ML-r²SCAN+rVV10 gives a Ni(001) coating on B-terminated ZrB<sub>2</sub>(0001) (remark: this method failed a lab check) an ideal work of separation of 5.64 J/m².
ML-r²SCAN+rVV10 predicts that a Ru(0001) coating on V-terminated V<sub>3</sub>Si(111) (remark: this method failed a lab check) has an ideal work of separation of 4.93 J/m².
ML-r²SCAN+rVV10 gives a Zn(0001) coating on TiN(001) (remark: this method failed a lab check) an ideal work of separation of 1.16 J/m².
ML-r²SCAN+rVV10 predicts that Cr(110) on HfC(001) (rock salt structure) (remark: this method failed a lab check) has an ideal work of separation of 3.02 J/m².
ML-r²SCAN+rVV10 gives Re(0001) on PtSi(011) (MnP structure) (remark: this method failed a lab check) an ideal work of separation of 3.51 J/m².
ML-r²SCAN+rVV10 predicts that a Ca(001) coating on V-terminated V<sub>2</sub>AlC(0001) (remark: this method failed a lab check) has an ideal work of separation of 2.06 J/m².
ML-r²SCAN+rVV10 predicts that a TiN(001) coating on LaOBr(001) (remark: this method failed a lab check) has an ideal work of separation of 0.32 J/m².
ML-r²SCAN+rVV10 gives Sb(0001) on AlF3(01−12) (rhombohedral trifluoride structure) (remark: this method failed a lab check) an ideal work of separation of 0.22 J/m².
ML-r²SCAN+rVV10 gives an Au(111) coating on C-terminated W<sub>2</sub>C(110) (remark: this method failed a lab check) an ideal work of separation of 2.20 J/m².
ML-r²SCAN+rVV10 predicts that a CuAu(101) coating on ZnF<sub>2</sub>(100) (remark: this method failed a lab check) has an ideal work of separation of 0.51 J/m².
ML-r²SCAN+rVV10 predicts that Pb(111) on B-ended TiB2(0001) (aluminium diboride structure) (remark: this method failed a lab check) has an ideal work of separation of 2.09 J/m².
ML-r²SCAN+rVV10 gives Pb(111) on BaF2(110) (fluorite structure) (remark: this method failed a lab check) an ideal work of separation of 0.27 J/m².
ML-r²SCAN+rVV10 gives a Bi(0001) coating on LaAlO<sub>3</sub>(11−20) (remark: this method failed a lab check) an ideal work of separation of 0.39 J/m².
ML-r²SCAN+rVV10 gives a Cr(110) coating on WSi-terminated W<sub>5</sub>Si<sub>3</sub>(110) (remark: this method failed a lab check) an ideal work of separation of 4.52 J/m².
ML-r²SCAN+rVV10 predicts that an Ag(001) coating on YB<sub>2</sub>(10−11) (remark: this method failed a lab check) has an ideal work of separation of 2.09 J/m².
ML-r²SCAN+rVV10 gives a Cd(0001) coating on PtCoO<sub>2</sub>(11−20) (remark: this method failed a lab check) an ideal work of separation of 1.66 J/m².